Estimates, from a fitted model

For each compound: ML-estimated Debye temperature [kelvin]; ML-estimated modulus of elasticity [GPa]
InTe$_2$ = 161, 34.8
NdFeBN = 452, 208
Hf3NbN4 = 477, 409
LaRuI4Si2 = 153, 32.3
Ho$_2$InSi$_2$ (P4/mbm, No. 127) = 290, 115
Au0.51Fe0.49 = 241, 134
Pb$_{0.71}$Sn$_{0.3}$Se$_{0.7}$Te$_{0.29}$ = 182, 64
Gd$_3$Mo$_3$Si = 249, 104